Surrogate-model predictions

According to surrogate HSE06, Ge on In's site next to P on In's site in zinc-blende InP in F-43m (remark: shallow levels aren't counted) has a (+3/+2) CTL above the VBM of 0.65 eV. At the surrogate HSE06 level, Ni on Si's site next to interstitial vanadium (V, which isn't a vacancy) in 4H-SiC in P63mc (remark: shallow levels aren't counted) shows a (0/−1) CTL above the VBM of 2.29 eV.